Estimates, from a fitted model

Columns: ML-estimated T_m [K]; ML-estimated volume per atom V₀ [Å³ per atom]
Cr3GaGe2, 1196 14.08
Cl4Mo [Pbca], 542 24.2
HgK2O4Sn, 1280 16.46
Cl8K3NdNi, 915 26.5
AgO2Sb [Fm-3m], 956 16.00
P5Zr4, 2217 17.44
Sr7Co3, 768 39.3
Yb2Mg3F12, 1443 12.28
Fe4Ga8Tm, 1255 14.94
Nd0.2Eu0.8O0.96, 2268 16.91
Ga2In, 380 21.3
Br4Zr, 593 33.3
RbSSe3, 620 30.7
K2CdBr4, 762 33.9
CsNaTe, 1022 40.0
CrOsGe, 1703 14.23